TiFe11Ge3Pd8 (R-3m) by ML-DFT (r2SCAN) => K0 165 GPa
ordered Hf0.75Zr0.125Ti0.125 (P-6m2) by ML-DFT (r2SCAN) => K0 108 GPa